Estimates from a network trained on simulations for possibly hypothetical materials (not calculations):

We ran ML-r2SCAN meta-GGA on Ba3Au2Sn4 in C2/m and found that its bulk modulus is 42.7 GPa. We ran ML-r²SCAN+rVV10 on Tl2B2S5 in No. 6 and found that its bulk modulus is 25.7 GPa. We ran ML-r²SCAN+rVV10 on NaAg2TcBr8 in No. 10 and found that its bulk modulus is 22.2 GPa. When Sc2Mn3Ge4 in No. 62 is calculated with ML-r2SCAN meta-GGA, the bulk modulus is 90 GPa.